Surrogate-model predictions

tetragonal AuBr (001) with a tetragonal BiOI (001) overlayer
functional: surrogate r2SCAN+rVV10
work of separation (WoS): 0.25 J m⁻²

TaN (10-10) (P-62m) with a tetragonal Nb5Si3 (110) overlayer
functional: surrogate r2SCAN+rVV10
work of separation (WoS): 4.32 J m⁻²